Properties predicted by machine learning for materials that may not exist (not calculations):

Task: estimate the ML-DD-r2SCANH with spin-orbit coupling result for trigonal CaBi2O6 (space group P-31m, No. 162).
Answer: excess of the least direct gap over the band gap by DD-r2SCANH 0.125 eV